Formula, Space group, Case, Method, Remark, Result
Ho₂Te₈Pt₄Pb (1 0 3) surface, "I4₁/amd, No. 141", -, ML-r2SCAN+rVV10, -, work function φ 4.70 eV
NbS₂Br₂ (2L), -, -, ML-r2SCAN+rVV10, this method failed a lab check, separation energy per unit area 0.224 J m⁻²
MgHg₂S₃, "Cmc2₁, No. 36", Hᵢ, ML-r2SCAN+rVV10 with HSE06 band edges, further charges may be stable, ε(+1/0) − E_v 1.71 eV
amorphous Y55Hf40Nb5 oxide, -, -, ML-r2SCAN+rVV10, a learned potential made the glass, Young's modulus of elasticity 126 GPa
WS₂ monolayer/amorphous Zr₀.₈Ga₀.₂O₁.₉ interface, -, -, ML-r2SCAN with hybrid band edges, a learned potential made the glass; this method failed a lab check, conduction band offset of Zr₀.₈Ga₀.₂O₁.₉ with respect to WS₂ 1.40 eV
GaMoN₂, "P6₃mc, No. 186", "V_N⁰, N-rich limit", ML-r2SCAN, -, formation enthalpy 1.48 eV
Y2Nb2Ga2O9, C2, "neutral O vacancy, O-rich", ML-r2SCAN, -, formation enthalpy 5.28 eV
CaFeRhP₂, "Cmmm, No. 65", -, ML-r2SCAN, -, enthalpy of formation -0.88 eV atom⁻¹
MoS₂ monolayer/amorphous Si₀.₆Ti₀.₄O₂ interface, -, -, ML-r2SCAN with hybrid band edges, a learned potential made the glass; this method failed a lab check, conduction band offset of Si₀.₆Ti₀.₄O₂ with respect to MoS₂ 1.36 eV
orthorhombic TaVO₅(100)/orthorhombic SrCaSi(001) junction, -, -, ML-r2SCAN+rVV10 with HSE06 band edges, -, valence band offset of TaVO₅ with respect to SrCaSi -3.25 eV
rhombohedral Sr₂NBr(0001) grown on tetragonal Ba₂Nb₅O₉(001), -, -, ML-r2SCAN+rVV10, this method failed a lab check, work of separation per unit area 0.45 J m⁻²
"amorphous Ge–As–Te–Se (31 at.% Ge, 13 at.% As, 8 at.% Te and 48 at.% Se)", -, -, an ML model of a learned potential, -, density ρ 4.44 g/cm^3